BaSe₂ [I4/mcm, tetragonal]
functional: ML-r2SCAN+rVV10 and r2SCAN
binding energy of the hole polaron: 30 meV

BiZnBa₂P [P2₁/m, monoclinic]
functional: ML-r2SCAN+rVV10 and r2SCAN
binding energy of the hole polaron: 11.7 meV

ErRbS₂ [R-3m, rhombohedral]
functional: ML-r2SCAN+rVV10 and r2SCAN
binding energy of the hole polaron: 81 meV

AlNaK₂P₂ [Ibam, orthorhombic]
functional: ML-r2SCAN+rVV10 and r2SCAN
binding energy of the hole polaron: 91 meV

PtGeO₄ [I4₁md, tetragonal]
functional: ML-DFT (r2SCAN)
binding energy of the hole polaron: 103 meV

Ga₃Al₂Sc₃Y₂S₁₅ [Cmc2₁, orthorhombic]
functional: ML-r2SCAN+rVV10 and r2SCAN
binding energy of the hole polaron: 81 meV

SnBa₂Te₃ [Pnma, orthorhombic]
functional: ML-r2SCAN+rVV10 and r2SCAN
binding energy of the hole polaron: 30 meV

GaInZnSe₂S₂ [P2₁, monoclinic]
functional: ML-DFT (r2SCAN)
binding energy of the hole polaron: 36 meV

CdKSbS₄ [P2, monoclinic]
functional: ML-r2SCAN+rVV10 and r2SCAN
binding energy of the hole polaron: 71 meV

Tl₃SbSe₄ [R3c, rhombohedral]
functional: ML-r2SCAN+rVV10 and r2SCAN
binding energy of the hole polaron: 20.5 meV

GaPtGeS₄ [I-4, tetragonal]
functional: ML-DFT (r2SCAN)
binding energy of the hole polaron: 29 meV

V₇Sb₃O₂₄ [P1, triclinic]
functional: ML-r2SCAN+U
binding energy of the hole polaron: 326 meV

Ca2OS [Pmn21]
functional: ML-r2SCAN+rVV10 and r2SCAN
binding energy of the hole polaron: 161 meV

BiYSr₂S₅ [Cmc2₁, orthorhombic]
functional: ML-DFT (r2SCAN)
binding energy of the hole polaron: 65 meV

ordered Ba₀.₂₅Sr₀.₇₅S [Pm-3m, cubic]
functional: ML-DFT (r2SCAN)
binding energy of the hole polaron: 99 meV

Mg₂NH [I4₁/amd, tetragonal]
functional: ML-DFT (r2SCAN)
binding energy of the hole polaron: 223 meV

Sr₂K₂B₂Se₃O₅ [P1, triclinic]
functional: ML-r2SCAN+rVV10 and r2SCAN
binding energy of the hole polaron: 152 meV

SbScSe3 [R3m]
functional: ML-r2SCAN+rVV10 and r2SCAN
binding energy of the hole polaron: 27.4 meV

LiAlGeO4 [Pnma]
functional: ML-DFT (r2SCAN)
binding energy of the hole polaron: 419 meV

Sc4N2S3 [C2/m]
functional: ML-DFT (r2SCAN)
binding energy of the hole polaron: 73 meV

Ca3GaP3 [Pnma]
functional: ML-DFT (r2SCAN)
binding energy of the hole polaron: 35 meV

NbS₂F₂ [P-1, triclinic]
functional: ML-r2SCAN+rVV10 and r2SCAN
binding energy of the hole polaron: 124 meV

Fr2S [R-3m]
functional: ML-r2SCAN+rVV10 and r2SCAN
binding energy of the hole polaron: 94 meV

Pd₄Zr₃Sb₄ [I-42m, tetragonal]
functional: ML-DFT (r2SCAN)
binding energy of the hole polaron: 3.9 meV

LiIn5Se4S4 [P-42m]
functional: ML-r2SCAN+rVV10 and r2SCAN
binding energy of the hole polaron: 52 meV

Sr₂SiO₄ [I4/mmm, tetragonal]
functional: ML-DFT (r2SCAN)
binding energy of the hole polaron: 308 meV

Ba2Sr3CaS6 [C2/m]
functional: ML-r2SCAN+rVV10 and r2SCAN
binding energy of the hole polaron: 91 meV

MoCdAg₂Se₂S₂ [C2, monoclinic]
functional: ML-DFT (r2SCAN)
binding energy of the hole polaron: 18.8 meV

Sr₂OS [Pmn2₁, orthorhombic]
functional: ML-r2SCAN+rVV10 and r2SCAN
binding energy of the hole polaron: 168 meV

Ca₄Ge₃O₁₀ [I4/mmm, tetragonal]
functional: ML-DFT (r2SCAN)
binding energy of the hole polaron: 329 meV

BiCdNaTe₃ [C2/c, monoclinic]
functional: ML-DFT (r2SCAN)
binding energy of the hole polaron: 22.8 meV

AlBeAsTe [Pmn2₁, orthorhombic]
functional: ML-r2SCAN+rVV10 and r2SCAN
binding energy of the hole polaron: 14.0 meV